Calculated results with some random noise added

With approximate HSE06, we obtain for indium replacing a gallium atom paired with a vacancy on the gallium site in wurtzite GaN (remark: In_Ga–v_Ga can rearrange into a lower defect) a charge-conserving binding energy for In_Ga(0) + v_Ga(-1) → In_Ga–v_Ga(-1) of 0.24 eV.
Calculations on the nearest-neighbour pair of one Ti atom in place of a host Hf atom and C occupying one O site in polar orthorhombic HfO2 with approximate HSE06 yield an energy of the +2/-2 transition above the valence band top of 3.43 eV.